Estimates, from a fitted model

Columns: ML-estimated ΔH_f [eV/atom]; ML-estimated melting point [K]
K₃PdCl₅ = -1.7 746
CeGeO₄ = -2.8 1779
Sr₂Y₁₇ = -0.04 1388
TeCl₂ (space group No. 62) = -0.51 482
IN = 0.57 346
IrBr₄ = -0.32 506
FeK2SnO4 = -1.8 1349
W₃SO₈ = -2.0 1266
CeMg₂ = -0.12 1048
Pt₂Ge = -0.39 1487
La4Mg3 = -0.15 956
YMoN₃ = -1.0 1732
In₀.₇Os₀.₃ = -0.02 1353
YLa₂ = -0.04 1237
Pt₀.₉₇Sn₀.₀₃S = -0.40 1504
BiO0.2Se0.8I = -0.45 783
O₅Rh₂Si = -1.7 1751
Br₃N = 0.20 249
La₃Pd₂Se₃F₇ = -2.9 1439
CaIr₀.₀₉Rh₀.₉₁O₃ = -1.9 1645
SnTe₂ = -0.21 842
Pr₄Cr₂O₉ = -3.3 2468
Pb₂SbO₂I₃ = -0.9 827
Dy2Pt2O7 = -2.2 2047